To the reader: each result here is what a machine-learned model estimates the named functional would give, not a calculation or measurement. Some random noise has been added.

Question: For the BBeV cluster in Ge, what is the total binding energy (neutral cluster relative to all its separate neutral parts, positive if bound) in surrogate HSE06? Answer: 1.2 eV.
With the surrogate HSE06 functional, the binding energy (energy released when two neutral defects form a neutral pair) for the W-on-Si substitution with substitutional Bi as its nearest neighbour in Si works out to 1.3 eV.
Estimated binding energy (neutral pair relative to its separate neutral parts, positive if bound) for an interstitial Ta atom paired with one Nb atom in place of a host Ge atom at nearest-neighbour distance in germanium (surrogate HSE06): 2.1 eV.
Next is one Be atom in place of a host Si atom and one Mo atom in an interstitial position side by side in Si (remark: all defects neutral), where surrogate HSE06 puts the defect-defect binding energy at 2.4 eV.
The complex binding energy (sum of the two neutral formation energies minus that of the neutral pair) obtained with surrogate HSE06 for substitutional Mo on the Ge site adjacent to the Mn interstitial in Ge (Fd-3m) is 2.26 eV.
Density functional theory with surrogate HSE06 puts the pairwise binding energy for one Mo atom in an interstitial position and one P atom in place of a host Ge atom side by side in Ge (Fd-3m) (remark: all defects neutral) at about 0.5 eV.
We report the surrogate HSE06 association energy (energy released on pairing, with all species neutral) for N on the Si sublattice immediately neighbouring Mg at a site normally held by Si in silicon as 2.8 eV.
This section concerns the Nb interstitial attached to a single Te2V defect in Si, whose sequential binding energy (energy with which the preformed neutral cluster holds one further neutral interstitial) in surrogate HSE06 is 2.3 eV.
In the surrogate HSE06 description of substitutional Sn on the Si site and Ru at a site normally held by Si on neighbouring sites in SiGe, ordered as zinc blende (the real alloy is random), the pair stabilization energy (energy saved by combining two neutral defects into a neutral complex) is 0.3 eV.
At the surrogate HSE06 level, the binding energy (neutral pair relative to its separate neutral parts, positive if bound) for the Pd-on-Ge substitution and Na at an interstitial site in adjacent positions in the SiGe lattice is about 1.5 eV.
